- amorphous GeSiSb (atomic ratio Ge:Si:Sb = 17:15:68): an ML model of a learned potential volumetric mass density 5.31 g/cm3
- Fr2NaNiF6 (space group I4/mmm): ML-r2SCAN+U G-modulus 21.7 GPa
- CaMgNi9P3 (space group Pmma): ML-PBEsol+SOC resistivity ρ at 300 K 50 uOhm cm
- tetragonal TiTeSe₂O₈ (space group I4/mmm): ML-DFT-HSE06 estimated E_gap 2.95 eV
- hexagonal BeO(10-10) contacted by hexagonal WN(0001): ML-r2SCAN+rVV10 with HSE06 band edges (remark: this method failed a lab check) ΦBn 4.89 eV
- Sn(SCN)2 (space group P-1), (11-1) surface: ML-r2SCAN+rVV10 ionization energy 6.18 eV
- orthorhombic ordered Ge₀.₈₇₅Si₀.₁₂₅O₂ (space group Cmmm): ML-DFT-r2SCAN G-modulus 158 GPa
- orthorhombic BaTi₂O₂N₂ (space group Pbcn), Sn-for-Ti substitution (Sn_Ti): ML-DFT-HSE06 (remark: further charges may be stable) acceptor level (0/−1) above Ev 2.83 eV
- Ti5Al7 (space group C2/m): ML-DFT-r2SCAN G-modulus 76 GPa
- orthorhombic Ba₂AlBi₂ (space group Ibam): ML-r2SCAN+rVV10 bulk elastic modulus 30.1 GPa
- largely disordered HfPt on amorphous Al2O3: ML-DFT-r2SCAN (remark: a learned potential made the glass; this method failed a lab check) effective workfunction Φ_eff 3.80 eV
- SrNb2GeAu8S10 (space group P63mc), neutral S vacancy, S-rich: ML-DFT-r2SCAN formation energy 1.75 eV
- cubic Ca₃Sc₄O₈(210) surface (space group P4₃32): ML-DFT-r2SCAN surface energy 1.15 J m⁻²
- tetragonal MgCoF₄ (space group I4₁md): ML-DFT-HSE06 estimated E_gap 5.28 eV
- wurtzite-derived Zn₃WN₄, Zn diffusion via vacancies, ion charge: 2, path: the easiest: ML-r2SCAN on a learned potential's paths migration barrier Em 1.20 eV
- amorphous Zn–Zr–Ge–O (27.1 at.% Zn, 11 at.% Zr, 4.2 at.% Ge and 57.6 at.% O): ML-DFT-r2SCAN (remark: a learned potential made the glass) static k value 15.8